Rough figures, taken from calculations and perturbed at random

- Ge (space group Fd-3m), P migration by the interstitial mechanism, diamond-cubic, charge +1: approximate DFT (r2SCAN) migration barrier (in all three dimensions) 0.07 eV
- wurtzite GaN (space group P63mc), Mg on Ga's site next to Si on Ga's site: approximate hybrid DFT (HSE06) binding energy (positive if they attract) (between neutral defects) 3.58 eV
- hexagonal La$_{2}$O$_{3}$ (space group P-3m1, #164), complex of a La vacancy and an Al substitutional on La: approximate hybrid DFT (HSE06) (remark: the host may rearrange around Al_La–v_La(-1); Al_La–v_La can rearrange into a lower defect; the host may rearrange around v_La(-1)) binding energy (positive if they attract) (Al_La(0) + v_La(-1) → Al_La–v_La(-1)) 0.54 eV
- zinc-blende SiGe (space group F-43m), As on Si's site next to C on Si's site, an ordered alloy: approximate hybrid DFT (HSE06) (remark: As_Si–C_Si(+1) can rearrange into a lower defect; C_Si(0) can rearrange into a lower defect) binding energy (positive if they attract) (As_Si(+1) + C_Si(0) → As_Si–C_Si(+1)) -0.05 eV
- monoclinic ZrO2 (space group P21/c), Ga on Zr's site next to interstitial F: approximate hybrid DFT (HSE06) (remark: Ga_Zr–F_i(+1) can rearrange into a lower defect; a lower state of Ga_Zr–F_i(+1) may be missing; the host may rearrange around Ga_Zr(+2); F_i(+1) can rearrange into a lower defect; F_i can rearrange into a lower defect) binding energy (positive if they attract) (Fermi level at the host's own trapped hole's level) 2.03 eV
- 4H-SiC, complex of a F substitutional on C and an As substitutional on Si: approximate hybrid DFT (HSE06) transition level above valence band (+2/+1) 1.89 eV
- zinc blende GaP, complex of a N substitutional on P and a Mg substitutional on Ga: approximate hybrid DFT (HSE06) binding energy (positive if they attract) (Fermi level at the valence band's top) 0.35 eV
- CaF2 (space group Fm-3m), vacancy of F next to a vacancy of F: approximate hybrid DFT (HSE06) transition level above valence band (0/-1) 8.65 eV
- zinc-blende ZnS (space group F-43m), Ag on Zn's site next to Na on Zn's site: approximate hybrid DFT (HSE06) (remark: the host may rearrange around Ag_Zn–Na_Zn(+1)) transition level above valence band (+1/0) -0.11 eV
- monoclinic ordered Hf$_{0.5}$Zr$_{0.5}$O$_{2}$ (space group Pc, #7), complex of a F substitutional on O and an Al substitutional on Hf, chemically ordered alloy: approximate hybrid DFT (HSE06) transition level above valence band (-1/-2) 5.3 eV
- rutile GeO$_{2}$, diffusion of O-site N via O vacancies, charge state +1: approximate DFT (r2SCAN) migration barrier (in all three dimensions) 2.54 eV
- bixbyite In$_{2}$O$_{3}$, complex of an In vacancy and a Mg substitutional on In: approximate hybrid DFT (HSE06) (remark: Mg_In–v_In(+2) can rearrange into a lower defect; the host may rearrange around Mg_In–v_In(+2); the host may rearrange around Mg_In–v_In(+1)) transition level above valence band (+2/+1) 0.46 eV
- alpha-quartz SiO$_{2}$, complex of a Mg substitutional on Si and a Ga substitutional on Si: approximate hybrid DFT (HSE06) (remark: Ga_Si–Mg_Si(-3) may not be converged) binding energy (positive if they attract) (Ga_Si(-1) + Mg_Si(-2) → Ga_Si–Mg_Si(-3)) -1.97 eV
- C-type Y$_{2}$O$_{3}$, complex of H in an interstitial position and an O vacancy: approximate hybrid DFT (HSE06) binding energy (positive if they attract) (v_O(0) + H_i(-1) → v_O–H_i(-1)) -0.06 eV
- diamond cubic Si (space group Fd-3m, #227), complex of Ni in an interstitial position and an Al substitutional: approximate hybrid DFT (HSE06) binding energy (positive if they attract) (Al_Si(-1) + Ni_i(0) + h⁺ → Al_Si–Ni_i(0)) 0.53 eV
- monoclinic HfO$_{2}$ (space group P2$_{1}$/c, #14), complex of a Lu substitutional on Hf and a La substitutional on Hf: approximate hybrid DFT (HSE06) (remark: the host may rearrange around La_Hf–Lu_Hf(0)) binding energy (positive if they attract) (La_Hf(0) + Lu_Hf(0) → La_Hf–Lu_Hf(0)) 0.97 eV
- zinc blende GaAs, Ru diffusing interstitially, charge state 0, unpaired electrons: 2: approximate DFT (r2SCAN) (remark: The search reached its limit of time before it had tried every likely hop, so a lower path is likelier than usual) migration barrier (in all three dimensions) 0.82 eV
- c-BN, complex of a Si substitutional on B and a Si substitutional on B: approximate hybrid DFT (HSE06) binding energy (positive if they attract) (Fermi level at the conduction band's bottom) 2.44 eV
- cubic MgO (space group Fm-3m, #225), oxygen–magnesium divacancy: approximate hybrid DFT (HSE06) transition level above valence band (0/-1) 3.64 eV
- monoclinic InGaZnO$_{4}$ (space group P2/m, #10), complex of interstitial O and a Sn substitutional on Ga, chemically ordered alloy: approximate hybrid DFT (HSE06) (remark: Sn_Ga–O_i(+1) is lower with its parts further apart) binding energy (positive if they attract) (Fermi level at the valence band's top) -1.01 eV
- wurtzite AlN (space group P6$_{3}$mc, #186), complex of a Zr substitutional on Al and a Zn substitutional on Al: approximate hybrid DFT (HSE06) transition level below conduction band (+1/0) 4.83 eV
- sphalerite-type CdTe, complex of an In substitutional on Cd and a Ga substitutional on Cd: approximate hybrid DFT (HSE06) binding energy (positive if they attract) (Ga_Cd(+1) + In_Cd(+1) → Ga_Cd–In_Cd(+2)) 0.01 eV
- rutile TiO$_{2}$ (space group P4$_{2}$/mnm, #136), complex of a Mg substitutional on Ti and a Ga substitutional on Ti: approximate hybrid DFT (HSE06) (remark: sensitive to the host's soft mode; Ga_Ti–Mg_Ti(0) may not be converged) binding energy (positive if they attract) (between neutral defects) 0.58 eV
- cubic ZnTe, complex of a Te vacancy and a N substitutional on Te: approximate hybrid DFT (HSE06) (remark: N_Te–v_Te can rearrange into a lower defect; v_Te can rearrange into a lower defect) binding energy (positive if they attract) (Fermi level at the valence band's top) 1.21 eV
- β-Ga$_{2}$O$_{3}$, complex of a Fe substitutional on Ga and a C substitutional on O: approximate hybrid DFT (HSE06) binding energy (positive if they attract) (C_O(-1) + Fe_Ga(0) → C_O–Fe_Ga(-1)) -0.14 eV
- 2H-WSe$_{2}$ (space group P6$_{3}$/mmc, #194), complex of a Ta substitutional on W and a P substitutional on Se: approximate hybrid DFT (HSE06) binding energy (positive if they attract) (Fermi level at mid-gap) -0.12 eV
- alpha-SnO, complex of an O vacancy and a Ga substitutional on Sn: approximate hybrid DFT (HSE06) binding energy (positive if they attract) (Ga_Sn(-1) + v_O(0) → Ga_Sn–v_O(-1)) 0.04 eV
- α-Al2O3 (space group R-3c), C on O's site next to Ca on Al's site: approximate hybrid DFT (HSE06) (remark: C_O–Ca_Al(-3) has rearranged away from the named sites) transition level above valence band (-2/-3) 5.54 eV
- tetragonal HfSiO$_{4}$ (space group I4$_{1}$/amd, #141), complex of H in an interstitial position and a La substitutional on Hf: approximate hybrid DFT (HSE06) binding energy (positive if they attract) (La_Hf(-1) + H_i(-1) → La_Hf–H_i(-2)) 0.14 eV
- Rh (space group Fm-3m), H migration by the interstitial mechanism, fcc: approximate DFT (r2SCAN) migration barrier (in all three dimensions) 0.14 eV
- zinc blende GaSb, Hf diffusing interstitially, charge state +2, unpaired electrons: 2: approximate DFT (r2SCAN) (remark: If the spin changes on the way, to 0 unpaired electrons, the barrier in r2SCAN could be as low as 1.38 eV) migration barrier (in all three dimensions) 1.74 eV
- wurtzite ZnO, diffusion of Zn-site Ni via Zn vacancies, charge state -2, unpaired electrons: 2: approximate hybrid DFT (HSE06) migration barrier (within the (0 0 1) plane) 1.28 eV